# Values estimated by a neural network for real and hypothetical materials (not first-principles results)

orthorhombic Ba3SeS2 in Immm was studied in ML-r2SCAN+rVV10, where its shear modulus G equals 25.7 GPa.

Within ML-r2SCAN+rVV10, C10H6AgSrO2 in P-1 is found to have an effective mass of electrons of 3.3 m_e.

cubic CoSi2(110) covered by tetragonal CdZnTe2(112) [zincblende (110)] was studied in ML-r2SCAN+rVV10 (remark: this method failed a lab check), where its work of separation equals 1.28 J/m2.

Within ML-r2SCAN meta-GGA, triclinic Al3Cs3OS5 in P-1 is found to have a B0 of 15.6 GPa.

Within ML-r2SCAN+rVV10 with HSE06 band edges, a body-centered tetragonal In(101)/wurtz-stannite Cu2CdSiS4(010) stack (remark: this method failed a lab check) is found to have an electron Schottky barrier of 0.78 eV.

Within ML-r2SCAN meta-GGA, orthorhombic MgSr5Ba6 in Immm is found to have a formation energy of 0.02 eV atom⁻¹.

tetragonal La4Si8NiRu6Au in P-4m2 was studied in ML-HSE06 hybrid DFT, where its predicted energy band gap equals 0.00 eV.

a-Sb28Se28Te24Ge20 was studied in ML-r2SCAN with HSE06's shift (remark: a learned potential made the glass; this method failed a lab check), where its predicted optical band gap (Tauc) equals 0.72 eV.